Predictions of a model fitted to DFT for real and hypothetical materials

Within ML-HSE06 with spin–orbit coupling, In0.25Al0.5Ga0.25Sb/Hg0.3125Zn0.6875S0.0625Te0.9375 on GaSb(001) (remark: this method failed a lab check) is found to have a band offset VBM(In0.25Al0.5Ga0.25Sb) − VBM(Hg0.3125Zn0.6875S0.0625Te0.9375) of 0.37 eV.

trigonal Si2CO2 [P3] was studied in ML-GW (G₀W₀@r²SCAN), where its estimated band gap equals 6.03 eV.

Within ML-r2SCAN, monoclinic scandium hafnium germanide (ScHfGe) [C2/m] is found to have an E_form of -0.66 eV per atom.

Within ML-r²SCAN+rVV10, the antifluorite-structured Li2O(110)/Cr(110) interface (remark: this method failed a lab check) is found to have an interfacial work of separation of 1.67 J/m2.

The (010) surface of Al(SeO4)F [C2/c] was studied in ML-r2SCAN, where its surface formation energy equals 0.66 J/m2.

Mo3Au deposited on a-ZrO2 was studied in ML-r2SCAN (remark: a learned potential made the glass), where its unrelaxed work of separation equals 1.97 J/m2.

orthorhombic vanadium bismuth telluride (V7BiTe24) [Pmma] was studied in ML-r2SCAN (remark: without LO-TO splitting), where its highest Γ-point phonon frequency equals 268 cm^-1.

the Rh(111)–1L PbI2 interface was studied in ML-r²SCAN+rVV10, where its unrelaxed work of separation W_sep equals 0.70 J/m2.

Within ML-HSE06, rhombohedral KNi(SrO3)2 [R-3] is found to have an estimated band gap of 2.04 eV.

orthorhombic palladium platinum sulfide (Pd2Pt3S8) [Pbam] was studied in ML-r2SCAN, where its low-frequency dielectric constant equals 13.1.

the ScIr2/ZnS(110) metal-semiconductor junction was studied in ML-r2SCAN, where its interface energy E_int equals 0.14 J/m2.

cubic Al4SbN3(100) [P-43m] (from the bulk band edges) was studied in ML-r²SCAN+rVV10, where its VBM depth below vacuum equals 4.94 eV.